# Learned estimates of DFT results for known or invented materials (not simulated directly)

With ML-r²SCAN, we obtain for Ag2NiGeS4 (I-4) (at 300 K) a phonon thermal conductivity of the isotopically pure crystal of 0.70 W m⁻¹ K⁻¹.